Q: What is the ML-estimated longitudinal sound velocity of Ca₃Al₃As₅?
A: 5.2 km/s.
pretty sure the ML-estimated longitudinal acoustic velocity of Mg₁₁Ni₂ is 5.7 km/s